Machine-learning estimates, not calculations

ML-estimated r2SCAN+rVV10 run on cubic AlSb(110)/tetragonal BaZrN2(001) interface finished: work of separation W_sep = 0.64 J m-2
ML-estimated r2SCAN+rVV10 run on Ni(001)/TiSi(210) (remark: this method has passed no lab check, and failed one on pairs that react) finished: work of separation W_sep = 4.59 J m-2
ML-estimated r2SCAN+rVV10 run on hexagonal Zr3Al3C5(0001)/hexagonal Nb3S4(11-20) interface finished: work of separation W_sep = 1.58 J m-2
ML-estimated r2SCAN+rVV10 run on α-Ta(111)/zinc-blende BeTe(100) interface (remark: this method failed a lab check: work of separation) finished: work of separation W_sep = 2.59 J m-2
ML-estimated r2SCAN+rVV10 run on L21 Co2FeGa(111)/cubic ScSb(100) interface finished: work of separation W_sep = 2.57 J m-2
ML-estimated r2SCAN+rVV10 run on I41md TaAs(103) on I-42d CuInS2(110) (remark: this method failed a lab check: work of separation) finished: work of separation W_sep = 0.72 J m-2
ML-estimated r2SCAN+rVV10 run on antifluorite Be2C(111)/enargite-type Cu3PSe4(110) interface finished: work of separation W_sep = 0.55 J m-2
ML-estimated r2SCAN+rVV10 run on cubic YZn(100)/tetragonal ZrO2(001) interface (remark: this method failed a lab check: work of separation) finished: work of separation W_sep = 2.79 J m-2
ML-estimated r2SCAN+rVV10 run on cubic ZnSe(100)/monoclinic La2Si2O7(001) interface finished: work of separation W_sep = 0.74 J m-2
ML-estimated r2SCAN+rVV10 run on Fm-3m VH2(110) on P63/mmc CaIn2P2(10-10) (remark: this method failed a lab check: work of separation) finished: work of separation W_sep = 0.89 J m-2
ML-estimated r2SCAN+rVV10 run on Pnma NiGe(001) on Pca21 HfO2(100) (remark: this method failed a lab check: work of separation) finished: work of separation W_sep = 0.91 J m-2
ML-estimated r2SCAN+rVV10 run on tetragonal CoPt(100)/TaN(10-10) (P-6m2) interface finished: work of separation W_sep = 2.8 J m-2